Machine-learning estimates, not calculations

beta-Ga2O3 (C2/m), Cd on Ga's site next to Ti on Ga's site by ML-predicted HSE06 hybrid DFT (remark: shallow levels aren't counted) -> (0/+1) defect level below the bottom of the conduction band 3.6 eV